A fitted model's guesses for materials that may not exist

La4 P1 Sb1 Se2 (P2/m, monoclinic) was studied in ML-r2SCAN+rVV10, where its interband ε2 at 1.5 eV equals 1.1.